crystal	symmetry	method	remark	result
Sc2MgO4	#160	ML-r2SCAN	-	r2SCAN electronic dielectric constant 3.8
amorphous Al70Co17Si13 oxide	-	ML-r2SCAN	a learned potential made the glass	total dielectric constant (electronic + ionic) 9
TiHfSi3Se	#63	ML-PBEsol	-	electrical resistivity at 300 K 23 μΩ-cm
Sc5CuTe8(110) surface	#216	ML-RPBE	-	O adsorption energy (RPBE) -0.2 eV